Estimated by a model fitted to DFT

rock-salt MgO, complex of Te replacing an O atom and a Li atom at an interstitial site by surrogate HSE06 -> binding energy of the neutral pair 0.25 eV
rutile SnO2, Zn_Sn substitutional defect immediately neighbouring a single Li interstitial by estimated HSE06 -> pair binding energy (Zn_Sn(-2) + Li_i(+1) → Zn_Sn–Li_i(-1)) 1.45 eV
wurtzite AlN, sulfur on the nitrogen site beside arsenic in place of one nitrogen atom by ML-predicted HSE06 -> Fermi-level-dependent binding energy at the valence band's top -0.95 eV
zinc-blende GaP, Nb_Ga substitution next to Ta in place of one Ga atom by ML-HSE06 -> charge-neutral pair binding energy 0.34 eV
monoclinic HfO2 (P21/c), substitutional Ag on the Hf site immediately neighbouring the Cu interstitial by ML-HSE06 -> stabilization energy of the pair in Ag_Hf(-2) + Cu_i(+2) → Ag_Hf–Cu_i(0) 2.05 eV
wurtzite GaN, P at a site normally held by N adjacent to one I atom in place of a host N atom by surrogate HSE06 -> reaction energy gain for I_N(0) + P_N(0) → I_N–P_N(0) 0.14 eV
α-quartz SiO2, nearest-neighbour configuration of substitutional Sn on the Si site and the Be_i defect by estimated HSE06 -> binding energy for E_F pinned at mid-gap 0.9 eV
crystalline InGaZnO4, with Ga and Zn ordered in rows, complex of a phosphorus atom occupying a gallium site and zinc in place of one gallium atom by surrogate HSE06 -> binding energy (positive if they attract) (P_Ga(+2) + Zn_Ga(0) → P_Ga–Zn_Ga(+2)) 0.32 eV